Rough figures, taken from calculations and perturbed at random

HfO2 (Pca21, no. 29), Al_Hf-N_O complex; approximate HSE06; trap level E_t − E_v (-1/-2) 2.97 eV
β-Ga2O3, S_O-H_i complex; approximate HSE06 (remark: at or just beyond a band edge in HSE06); trap level E_t − E_v (+1/-1) 4.79 eV
GaN, Sc_Ga-Be_i complex; approximate HSE06 (remark: at or just beyond a band edge in HSE06); trap level E_t − E_v (+2/+1) 3.3 eV